{"formula": "hexagonal Ta5Si3B", "sg": "P63/mcm, No. 193", "case": "vacancy-mediated boron self-diffusion, path: the easiest", "xc": "ML-r2SCAN on a learned potential's paths", "migration barrier [eV]": 2.74}
{"formula": "tetragonal Ba2CuTe3", "sg": "P-4m2, No. 115", "case": "vacancy-mediated tellurium self-diffusion, path: the easiest", "xc": "ML-r2SCAN on a learned potential's paths", "migration barrier [eV]": 0.67}
{"formula": "LaZrN2", "sg": "Fd-3m", "case": "N migration by the vacancy mechanism, path: the easiest", "xc": "ML-r2SCAN on a learned potential's paths", "migration barrier [eV]": 2.59}
{"formula": "hexagonal Ti5Ga10Ge6Sb3C", "sg": "P63/mcm, No. 193", "case": "vacancy-mediated titanium self-diffusion, path: the easiest", "xc": "ML-r2SCAN on a learned potential's paths", "migration barrier [eV]": 2.67}